These calculated values have been blurred a little, so none is exact

crystal, symmetry, system, method, remark, result
zinc blende SiGe, -, "F in an interstitial position neighboring F in an interstitial position, ordered alloy", approximate hybrid DFT (HSE06), F_i–F_i(0) can rearrange into a lower defect; F_i(+1) can rearrange into a lower defect; F_i can rearrange into a lower defect, binding energy (positive if they attract) (F_i(-1) + F_i(+1) → F_i–F_i(0)) 0.9 eV
4H-SiC, -, missing Si atom neighboring Si-site Al, approximate hybrid DFT (HSE06), Al_Si–v_Si(-1) can rearrange into a lower defect; Al_Si–v_Si can rearrange into a lower defect; v_Si can rearrange into a lower defect, binding energy (positive if they attract) (Al_Si(-1) + v_Si(0) → Al_Si–v_Si(-1)) 0.32 eV
CaF2, Fm-3m, O on F's site next to O on F's site, approximate hybrid DFT (HSE06), the host may rearrange around O_F(+2), binding energy (positive if they attract) (Fermi level at the host's own trapped hole's level) 3.01 eV
AlN, -, N-site S neighboring Al-site Hf, approximate hybrid DFT (HSE06), -, binding energy (positive if they attract) (Hf_Al(0) + S_N(0) → Hf_Al–S_N(0)) 0.86 eV